# Neural-network predictions

Crystal & Space group & Method & Result \\
\hline
Mg2AlTlS5 & C2/c & ML-hybrid DFT (HSE06) & predicted VBM–CBM gap 2.05 eV \\
single-layer PbI$_{2}$/ZrSiSe interface & - & ML-r2SCAN+rVV10 & unrelaxed W$_{sep}$ 0.21 J/m² \\